Machine-learning estimates for materials that may not exist

ML-DFT-r2SCAN run on Ba2Al2Ge3 (C2/m) finished: ħω_p,min = 1.23 eV
ML-r2SCAN+rVV10 run on TlCrSb2 (Fd-3m, cubic) finished: largest atom-resolved magnetic moment = 3.27 Bohr magnetons
ML-DFT-r2SCAN run on CaMoO4 (calcium molybdate) (P-1, triclinic), neutral O monovacancy, O-rich finished: defect formation energy (no ionic relaxation) = 5.3 eV
ML-DFT-r2SCAN run on OAg (P4/nmm, tetragonal) finished: θD (from mean phonon frequency) = 509 K
ML-DFT-r2SCAN run on Si2NiTeAsS2 (R3m), at 300 K finished: median heat-carrier MFP = 65 nm
ML-HSE06+D3 run on CsHgAlSb2 (Pnma) finished: estimated smallest direct band-gap energy Eg,dir = 0.81 eV
ML-DFT-r2SCAN run on VCrAlC (P-3m1, trigonal) finished: Im ε_inter at ħω = 0.5 eV = 42.2
ML-r2SCAN+rVV10 run on Th7ZnSn8Sb16 (P3) finished: reflectance dip wavelength = 565 nm